Machine-learning estimates, not calculations

## cubic Y2O3 (space group Ia-3), interstitial F next to interstitial Li
estimated HSE06 results
binding energy (positive if they attract) (between neutral defects): 4.65 eV